1. orthorhombic Nd$_{3}$TaSb$_{3}$Se$_{7}$ (#62): ML-r2SCAN E$_{form}$ -1.31 eV per atom